{"compound": "amorphous Ge29As43Se28", "method": "ML-r²SCAN+rVV10", "remark": "a learned potential made the glass", "energy of formation from the elements [eV atom⁻¹]": -0.01}
{"compound": "amorphous Ge44Sb19S37", "method": "ML-r²SCAN+rVV10", "remark": "a learned potential made the glass", "energy of formation from the elements [eV atom⁻¹]": -0.07}
{"compound": "amorphous Ge23Sb25Te52", "method": "ML-r²SCAN+rVV10", "remark": "a learned potential made the glass", "energy of formation from the elements [eV atom⁻¹]": 0.05}
{"compound": "amorphous 42La2O3·29Al2O3·29Nb2O5", "method": "ML-r²SCAN+rVV10", "remark": "a learned potential made the glass", "energy of formation from the elements [eV atom⁻¹]": -3.38}